Estimated by a model fitted to DFT

## Nb(110) on SrVO3(110) (cubic perovskite structure)
ML-estimated r²SCAN+rVV10 results
remark: this method has passed no lab check, and failed one on pairs that react
work of separation: 2.57 J/m²

## Fm-3m Co2FeAl(110) on Pn-3m Ag2O(110)
ML-estimated r²SCAN+rVV10 results
remark: this method failed a lab check: work of separation
work of separation: 2.67 J/m²

## I-42d CuInSe2 (103) with an I4/mmm NbPd3 (101) overlayer
ML-estimated r²SCAN+rVV10 results
remark: this method failed a lab check: work of separation
work of separation: 2.68 J/m²

## P63/mmc NiSb (10-10) with an I41md TaAs (001) overlayer
ML-estimated r²SCAN+rVV10 results
work of separation: 2.55 J/m²

## Pm-3m LaZn(110) on Fm-3m HoS(100)
ML-estimated r²SCAN+rVV10 results
work of separation: 1.36 J/m²

## I4/mcm Mo2B (211) with a P6/mmm NbAu2 (10-11) overlayer
ML-estimated r²SCAN+rVV10 results
work of separation: 4.13 J/m²

## Fm-3m Co2MnSi(111) on P-3m1 SrMg2Sb2(0001)
ML-estimated r²SCAN+rVV10 results
remark: this method failed a lab check: work of separation
work of separation: 2.21 J/m²

## P42/mnm CrO2 (101) with a Fm-3m Pd (100) overlayer
ML-estimated r²SCAN+rVV10 results
work of separation: 2.15 J/m²